ML-r²SCAN+rVV10 gives a-TiAlYSiON (19.1 at.% Ti, 8.5 at.% Al, 5.1 at.% Y, 4 at.% Si, 56.3 at.% O and 7 at.% N) (remark: a learned potential made the glass) a tensile modulus of 131 GPa.

ML-r²SCAN+rVV10 gives AgSnIrS$_4$ (silver tin iridium sulfide) (P4$_1$22, No. 91) (temperature: 300) an average lattice thermal conductivity κ$_L$ at 300 K without isotope scattering (Boltzmann transport equation, r2SCAN) of 4 W m⁻¹ K⁻¹.

ML-r²SCAN with hybrid band edges gives an amorphous Ta$_{0.7}$Dy$_{0.3}$O$_{2.2}$/InAlAs$_2$ stack (remark: a learned potential made the glass; this method failed a lab check; 4f levels left out) a conduction band offset (insulator relative to the semiconductor) of 1.2 eV.

ML-r²SCAN+rVV10 predicts that Fr$_2$(OH)Cl (P2$_1$/m, No. 11) has a conduction-band effective mass of 0.4 m0.

ML-DFT-r2SCAN gives a Nb$_3$Y electrode on amorphous ZrO$_2$, with 4.5 O/nm² at the interface (remark: a learned potential made the glass) an ideal work of separation with unrelaxed surfaces of 3.8 J m-2.

ML-DFT-HSE06 gives a-Ge-Ga-As-Te (14 at.% Ga, 13 at.% As and 13 at.% Te, balance Ge) (remark: a learned potential made the glass) an estimated band gap (tail states excluded) of 1.5 eV.

ML-DFT-r2SCAN predicts that a monoclinic Ag2HgSnSSe3(11-1) slab (Cm, monoclinic) has an E$_{surf}$ of 0.3 J m-2.

ML-r²SCAN with HSE06 band edges predicts that a C atom occupying an O lattice site in silver(III) oxide (Fdd2, No. 43) (remark: further charges may be stable) has an ε(+1/0) − E$_v$ of 1.4 eV.

ML-r²SCAN+rVV10 predicts that a cubic Ir(100)/cubic NdPdBi(110) stack (remark: this method failed a lab check) has an interfacial work of separation of 3.4 J m-2.

ML-DFT-r2SCAN gives amorphous silicon strontium lanthanum oxide (Si$_{0.49}$Sr$_{0.3}$La$_{0.21}$O$_{1.595}$) (remark: a learned potential made the glass) an estimated E$_{gap}$ (incl. tail states) of 4.4 eV.

ML-DFT-r2SCAN predicts that LaYGe2Pd2O2 (C2/m) has an enthalpy of formation of -2.0 eV/atom.

ML-r²SCAN+rVV10 predicts that amorphous Al53Sn39Zn8 oxide (remark: a learned potential made the glass) has an energy of formation of -2.5 eV/atom.

ML-DFT-r2SCAN gives the (100) face of Ga$_2$AsP (P-4m2, No. 115) an E$_{surf}$ of 0.8 J m-2.

ML-r²SCAN+rVV10 gives a cubic PdCu$_3$(110)/orthorhombic ZrGeTe$_4$(010) stack (remark: this method failed a lab check) an interfacial work of separation of 1.4 J m-2.

ML-r²SCAN+rVV10 with HSE06 band edges gives a vacancy on the Te sublattice in Na$_2$In$_5$AgSb$_2$Te$_{12}$ (P-31c, No. 163) (at the chemical potential limit most favorable to the defect) (remark: further charges may be stable) a formation energy with the Fermi level at midgap of 1.3 eV.

ML-DFT-r2SCAN gives the (010) face of InMnVO$_5$ (indium manganese vanadium oxide) (P2$_1$/c, No. 14) (from the bulk band edges) an ionization energy of 6.4 eV.

ML-DFT-r2SCAN gives Ca$_8$InGaPd$_6$ intermetallic (Amm2, No. 38) an estimated band gap of 0.0 eV.

ML-r²SCAN with HSE06 band edges gives a Pr interstitial in PrSeF (P6$_3$/mmc, No. 194) (at the chemical potential limit most favorable to the defect) (remark: further charges may be stable) a formation energy with the Fermi level at midgap of 3.0 eV.

ML-DFT-r2SCAN gives Sn(PO4)(OH) (P-1) a conduction-band effective mass of 0.5 m0.

ML-r²SCAN+rVV10 with HSE06 band edges predicts that P63/mmc Os(0001) on Pna21 BeSiN2(100) (remark: this method failed a lab check) has a Φ$_{Bn}$ of 3.7 eV.

ML-r²SCAN with HSE06 band edges gives a Ti$_3$Pt contact to AlAs(110) (remark: this method failed a lab check) a Φ$_{Bn}$ of 0.6 eV.

ML-DFT-HSE06 predicts that a-S-As-Si-Sb (21 at.% As, 18 at.% Si and 13 at.% Sb, balance S) (remark: a learned potential made the glass) has an estimated band gap (tail states excluded) of 2.4 eV.

ML-DFT-r2SCAN gives Cs$_2$Rh$_4$SiCu$_3$ (P-42m, No. 111) a bulk modulus of 43 GPa.

ML-DFT-HSE06 predicts that LiBaAs (lithium barium arsenide) (Pnma, No. 62) has an electronic dielectric constant of 8.0.

ML-DFT-r2SCAN gives LaYRu$_2$Zn intermetallic (Imm2, No. 44) a Drude plasma frequency of 3.4 eV.

ML-r²SCAN+U gives LiCaCoF$_6$ (lithium calcium cobalt fluoride) (C2/c, No. 15) a m$_h$ of 27 m0.

ML-DFT-r2SCAN predicts that Ba$_2$ZrHfSi$_2$O$_{10}$ (P2$_1$2$_1$2$_1$, No. 19) (remark: without LO-TO splitting) has a highest optical phonon frequency at Γ of 1010 cm-1.

ML-r²SCAN+rVV10 with HSE06 band edges gives cubic FeCo(110)/hexagonal CdS(10-10) (remark: this method failed a lab check) a Φ$_{Bn}$ of 0.2 eV.

ML-HSE06 + spin-orbit coupling predicts that the junction between In$_{0.3125}$Al$_{0.6875}$As$_{0.5}$P$_{0.5}$ and Al$_{0.375}$Ga$_{0.625}$As, pseudomorphic on GaAs(001) (remark: this method failed a lab check) has a conduction band offset (second layer relative to the first layer) of 0.2 eV.

ML-HSE06 + spin-orbit coupling gives GaAs0.6875P0.3125/InAs0.875P0.125 on GaAs(001) (remark: this method failed a lab check) a conduction band offset (second layer relative to the first layer) of -0.7 eV.

ML-r²SCAN with HSE06 band edges gives a S atom occupying an O lattice site in barium pentatitanate (P2$_1$/c, No. 14) (remark: further charges may be stable) an ε(+1/0) − E$_v$ of 1.8 eV.

ML-r²SCAN+rVV10 with HSE06 band edges predicts that the TiN(001)/wolframite-type ZnWO$_4$(010) interface has a Φ$_{Bn}$ of 0.2 eV.